Values estimated by a neural network for known or invented materials:

Formula & Space group & Case & Method & Remark & ε(0/-) − E$_v$ [eV] \\
\hline
Rb$_2$Te$_3$ & Pnma & Sb$_\text{Te}$ & ML-HSE06 hybrid DFT & further charges may be stable & 1.02 \\
ScZrTaO$_6$ & P4$_2$nm & Al$_\text{Zr}$ & ML-r2SCAN with HSE06 band edges & further charges may be stable & 0.83 \\
Cs$_4$Be$_3$O$_5$ & C2/c & Be$_\text{O}$ & ML-r2SCAN with HSE06 band edges & further charges may be stable & 3.89 \\
K$_4$O(NO$_2$)$_2$ & Ccce & Ni$_\text{O}$ & ML-r2SCAN with HSE06 band edges & further charges may be stable & 1.94 \\
Ge2TiO6 & C2/c & Mn on Ti's site & ML-r2SCAN with HSE06 band edges & further charges may be stable & 3.23 \\
Al$_2$O$_3$ & R$\bar{3}$c & Be$_\text{Al}$ & ML-HSE06 hybrid DFT & further charges may be stable & 1.15 \\
Sc$_2$GaN$_3$ & P6$_3$mc & N$_\text{Sc}$ & ML-DD-RSH-CAM & further charges may be stable & 1.92 \\
Ag$_2$ZnP$_2$S$_6$ & C2/c & Li$_\text{Zn}$ & ML-r2SCAN with HSE06 band edges & further charges may be stable & 0.31 \\
Ba2SrSO6 & R-3 & N on S's site & ML-r2SCAN with HSE06 band edges & further charges may be stable & 2.03 \\
MgZn$_2$S$_3$ & Imm2 & V$_\text{S}$ & ML-HSE06 hybrid DFT & further charges may be stable & 3.35 \\
CaZn$_2$As$_2$ & P$\bar{3}$m1 & Na$_\text{Ca}$ & ML-HSE06 hybrid DFT & further charges may be stable & 0.02 \\
MgZnBeO3 & P1 & Li on Zn's site & ML-DD-RSH-CAM & further charges may be stable & 2.36 \\
6H-perovskite Ba$_3$MgSb$_2$O$_9$ & - & K$_\text{Ba}$ & ML-r2SCAN with HSE06 band edges & further charges may be stable & 0.83 \\
CrRuIrAl & F$\bar{4}$3m & V$_\text{Cr}$ & ML-r2SCAN with HSE06 band edges & further charges may be stable & 0.17 \\
Cu$_2$SiSe$_3$ & Cc & substitutional vanadium on the copper site & ML-r2SCAN with HSE06 band edges & further charges may be stable & 1.24 \\
BaCO$_3$ & Pmmn & K$_\text{Ba}$ & ML-DD-RSH-CAM & further charges may be stable & 1.78 \\
VRuAs & F$\bar{4}$3m & Va$_\text{Ru}$ & ML-r2SCAN with HSE06 band edges & further charges may be stable & 0.70 \\
InGaP$_2$ & R3m & Mg$_\text{In}$ & ML-DD-RSH-CAM & further charges may be stable & 0.03 \\
SrAl4O7 & C2/c & Li on Sr's site & ML-HSE06 hybrid DFT & further charges may be stable & 0.72 \\
InGa$_3$P$_4$ & P$\bar{4}$3m & P$_\text{In}$ & ML-r2SCAN with HSE06 band edges & further charges may be stable & 1.89 \\
CaMg3Si4Ag4Te12 & C2 & Si vacancy & ML-HSE06 hybrid DFT & further charges may be stable & 0.88 \\
GaS & P$\bar{6}$m2 & As$_\text{S}$ & ML-HSE06 hybrid DFT & further charges may be stable & 0.49 \\
Sc$_3$WN$_5$ & C2/m & Mn$_\text{Sc}$ & ML-HSE06 hybrid DFT & further charges may be stable & 1.19 \\
Hf$_2$N$_2$Se & P6$_3$/mmc & Al$_\text{Hf}$ & ML-HSE06 hybrid DFT & further charges may be stable & 0.00 \\